Estimated by a model fitted to DFT

Ta5B6(010) on top of YB4(001)
functional: estimated r2SCAN+rVV10
ideal work of separation: 3.4 J m-2